Estimated by a model fitted to DFT

formula & method & remark & result \\
\hline
interface between Ni(001) and KMgF3(110) & ML-r2SCAN+rVV10 & this method failed a lab check: a work of adhesion's change between two substrates & work of separation (WoS) 0.65 J/m^2 \\
interface between TiAl(101) and CdF2(110) & ML-r2SCAN+rVV10 & this method failed a lab check: a work of adhesion's change between two substrates & work of separation (WoS) 2.13 J/m^2 \\
Fddd TiGe2(111) on Pbam PbZrO3(100) & ML-r2SCAN+rVV10 & this method failed a lab check: work of separation & work of interfacial separation 0.82 J/m^2 \\
cubic CaF2(111) grown on cubic GaN(111)B & ML-r2SCAN+rVV10 & - & work of interfacial separation 1.17 J/m^2 \\
Fm-3m Ni(100) on F-43m AlAs(110) & ML-r2SCAN+rVV10 & this method failed a lab check: work of separation & work of interfacial separation 2.71 J/m^2 \\
tetragonal YB4(001) grown on monoclinic Ta2O5(111) & ML-r2SCAN+rVV10 & this method failed a lab check: work of separation & work of interfacial separation 2.44 J/m^2 \\
Fd-3m HfMo2(100) on P6222 NbSi2(10-11) & ML-r2SCAN+rVV10 & - & work of interfacial separation 5.18 J/m^2 \\
orthorhombic CuSe2(101) grown on tetragonal TiAl3(001) & ML-r2SCAN+rVV10 & - & work of interfacial separation 2.73 J/m^2 \\
R-3c Zr3O(10-11) on Fm-3m Rh2P(100) & ML-r2SCAN+rVV10 & - & work of interfacial separation 4.75 J/m^2 \\
cubic Ca(100) grown on orthorhombic Y3Ge5(001) & ML-r2SCAN+rVV10 & - & work of interfacial separation 1.93 J/m^2 \\
rhombohedral Ni3S2(10-11) grown on tetragonal Sr3Ti2O7(001) & ML-r2SCAN+rVV10 & this method failed a lab check: work of separation & work of interfacial separation 1.12 J/m^2 \\
R-3m RbSmSe2(10-14) on P42/mmc PtS(110) & ML-r2SCAN+rVV10 & - & work of interfacial separation 0.77 J/m^2 \\
cubic BaS(100) grown on rutile-type CoF2(100) & ML-r2SCAN+rVV10 & - & work of interfacial separation 0.86 J/m^2 \\
zircon-type HfSiO4(101) grown on rhombohedral NaN3(01-12) & ML-r2SCAN+rVV10 & - & work of interfacial separation 1.21 J/m^2 \\
Fm-3m Co2FeAl(110) on Cmcm HfSi2(010) & ML-r2SCAN+rVV10 & - & work of interfacial separation 3.9 J/m^2 \\
Cmcm Pd3Te2(010) on R-3m RbSmS2(10-11) & ML-r2SCAN+rVV10 & this method failed a lab check: work of separation & work of interfacial separation 0.69 J/m^2 \\